Compound & Symmetry & System & Method & Remark & Result \\
\hline
1L-SnS on an As(0001) electrode & - & - & ML-r²SCAN+rVV10 with HSE06 band edges & this method failed a lab check & n-type barrier height 1.24 eV \\
a-La$_{0.62}$Hf$_{0.24}$Ti$_{0.14}$O$_{1.69}$ & - & - & ML-r²SCAN with HSE06's shift & a learned potential made the glass; this method failed a lab check & predicted optical band gap (Tauc) 4.72 eV \\
Al0.25Ga0.75As0.875Sb0.125/In0.125Al0.75Ga0.125As0.625Sb0.375 on InP(001) & - & - & ML-HSE06+SOC & this method failed a lab check & barrier height for holes going from Al$_{0.25}$Ga$_{0.75}$As$_{0.875}$Sb$_{0.125}$ to In$_{0.125}$Al$_{0.75}$Ga$_{0.125}$As$_{0.625}$Sb$_{0.375}$ 0.12 eV \\
KLaI4 & P2/c & (100) surface, from the bulk band edges & ML-DFT (r2SCAN) & - & ionisation energy 6.57 eV \\
a-Ge$_{0.77}$B$_{0.23}$ & - & - & ML-DFT (r2SCAN) & a learned potential made the glass; the modulus is about 15% above a fully relaxed glass's & Young's modulus of elasticity 93 GPa \\
a-La$_{0.7}$In$_{0.3}$O$_{1.5}$/GaN gate stack & - & - & ML-r²SCAN with hybrid band edges & a learned potential made the glass; this method failed a lab check & conduction band offset (CBO, La$_{0.7}$In$_{0.3}$O$_{1.5}$ relative to GaN) 0.48 eV \\
C$_{19}$H$_{15}$NO$_{4}$ & P-1, #2 & - & ML-r²SCAN+rVV10 & - & enthalpy of formation -0.18 eV per atom \\
MgPdAl & Imma & (100) surface & ML-DFT (PBEsol) & - & surface energy γ 1.44 J m-2 \\
NaTlSO$_{4}$ (11-20) & P31c, #159 & - & ML-RPBE & - & RPBE adsorption energy of C 4.80 eV \\
Ag$_{4}$ZnP$_{12}$ & P2$_{1}$/c, #14 & evaluated at temperature T = 300 K & ML-r²SCAN+rVV10 & - & isotopically pure lattice thermal conductivity 0.76 W/m·K \\
amorphous Si51B27Al22 oxide & - & - & ML-r²SCAN+rVV10 & a learned potential made the glass & Young's modulus of elasticity 59 GPa \\
MgMnRhCu & F-43m, #216 & - & ML-DFT (r2SCAN) & - & shear modulus G 49 GPa \\
amorphous In68Mg14Ge13Al5 oxide & - & - & ML-r²SCAN+rVV10 & a learned potential made the glass & energy of formation -1.97 eV per atom \\
half-Heusler TmNiSb(100)/cubic GaAs(111)A stack, lattice match 2 & - & - & ML-r²SCAN+rVV10 & this method failed a lab check & work of interfacial separation 1.75 J m-2 \\
amorphous Hf83Co9La8 oxide & - & - & ML-r²SCAN+rVV10 & a learned potential made the glass & Young's modulus of elasticity 138 GPa \\
a-Hf$_{0.52}$Ta$_{0.21}$Ti$_{0.14}$Al$_{0.13}$O$_{2.04}$ & - & - & ML-r²SCAN+rVV10 & a learned potential made the glass & volumetric mass density 7.78 g/cm³ \\